Estimates from a network trained on simulations for known or invented materials.

When the β-Al0.75In0.5Ga0.75O3/β-(InxGa1−x)2O3 (x = 0.125) heterojunction, (−201) orientation, at the in-plane lattice constant of β-In0.5Ga1.5O3 is calculated with an ML model of a dielectric-dependent hybrid+SOC (remark: this method failed a lab check), the hole barrier from the first layer into the second is 0.08 eV.
We ran an ML model of a dielectric-dependent hybrid+SOC on the NaTaxSb1−xO3 (x = 0.75)/PbTiO3 heterojunction, (001) orientation, at the in-plane lattice constant of YGa0.75Lu0.25O3 (remark: this method failed a lab check) and found that its hole barrier from the first layer into the second is -1.78 eV.
We ran an ML model of a dielectric-dependent hybrid+SOC on the β-Al1.25In0.25Ga0.5O3/β-(AlxGa1−x)2O3 (x = 0.625) heterojunction, (−201) orientation, at the in-plane lattice constant of β-Al0.5Ga1.5O3 (remark: this method failed a lab check) and found that its hole barrier from the first layer into the second is 0.23 eV.
When the β-AlxIn1−xGaO3 (x = 0.75)/β-Al0.75In0.5Ga0.75O3 heterojunction, (010) orientation, at the in-plane lattice constant of β-Al0.25Ga1.75O3 is calculated with an ML model of a dielectric-dependent hybrid+SOC (remark: this method failed a lab check), the hole barrier from the first layer into the second is -0.04 eV.
We ran an ML model of a dielectric-dependent hybrid+SOC on the PbSnxTi1−xO3 (x = 0.5)/AgTaO3 heterojunction, (001) orientation, at the in-plane lattice constant of SrZr0.25Sn0.75O3 (remark: this method failed a lab check) and found that its hole barrier from the first layer into the second is 0.16 eV.
We ran an ML model of a dielectric-dependent hybrid+SOC on the AgNbO3/AgNbxSb1−xO3 (x = 0.25) heterojunction, (001) orientation, at the in-plane lattice constant of CaSnO3 (remark: this method failed a lab check) and found that its hole barrier from the first layer into the second is 0.31 eV.
When the SrZrxTi1−xO3 (x = 0.25)/BiAlO3 heterojunction, (001) orientation, at the in-plane lattice constant of La0.5Y0.5ScO3 is calculated with an ML model of a dielectric-dependent hybrid+SOC (remark: this method failed a lab check), the hole barrier from the first layer into the second is -0.54 eV.
When the BaxPb1−xZrO3 (x = 0.5)/SrZrO3 heterojunction, (001) orientation, at the in-plane lattice constant of KTaO3 is calculated with an ML model of a dielectric-dependent hybrid+SOC (remark: this method failed a lab check), the hole barrier from the first layer into the second is 1.13 eV.
We ran an ML model of a dielectric-dependent hybrid+SOC on β-Al0.75In0.25GaO3/β-In0.5Ga1.5O3 on β-Ga2O3(001) (remark: this method failed a lab check) and found that its hole barrier from the first layer into the second is -0.16 eV.
When the LaLuO3/PbZrO3 heterojunction, (001) orientation, at the in-plane lattice constant of BaZr0.75Sn0.25O3 is calculated with an ML model of a dielectric-dependent hybrid+SOC (remark: this method failed a lab check), the hole barrier from the first layer into the second is -0.39 eV.
When SrHfO3/Sr0.5Pb0.5Sn0.5Ti0.5O3 on Sr0.5Ca0.5Zr0.5Ti0.5O3(001) is calculated with an ML model of a dielectric-dependent hybrid+SOC (remark: this method failed a lab check), the hole barrier from the first layer into the second is -1.17 eV.
We ran an ML model of a dielectric-dependent hybrid+SOC on the SrHfxTi1−xO3 (x = 0.5)/SrxPb1−xSnO3 (x = 0.5) heterojunction, (001) orientation, at the in-plane lattice constant of Sr0.5Pb0.5ZrO3 (remark: this method failed a lab check) and found that its hole barrier from the first layer into the second is -0.44 eV.
When the PbHfxSn1−xO3 (x = 0.75)/LaScO3 heterojunction, (001) orientation, at the in-plane lattice constant of BaSn0.5Ti0.5O3 is calculated with an ML model of a dielectric-dependent hybrid+SOC (remark: this method failed a lab check), the hole barrier from the first layer into the second is 0.65 eV.
We ran an ML model of a dielectric-dependent hybrid+SOC on β-Al0.75Ga1.25O3/β-Al1.5Ga0.5O3 on β-Al0.5Ga1.5O3(−201) (remark: this method failed a lab check) and found that its hole barrier from the first layer into the second is 0.26 eV.
When the β-(AlxGa1−x)2O3 (x = 0.75)/β-Al0.5In0.25Ga1.25O3 heterojunction, (−201) orientation, at the in-plane lattice constant of β-Al1.5In0.5O3 is calculated with an ML model of a dielectric-dependent hybrid+SOC (remark: this method failed a lab check), the hole barrier from the first layer into the second is -0.52 eV.
We ran an ML model of a dielectric-dependent hybrid+SOC on the β-Ga2O3/β-(AlxIn1−x)2O3 (x = 0.75) heterojunction, (−201) orientation, at the in-plane lattice constant of β-Sc2O3 (remark: this method failed a lab check) and found that its hole barrier from the first layer into the second is 0.10 eV.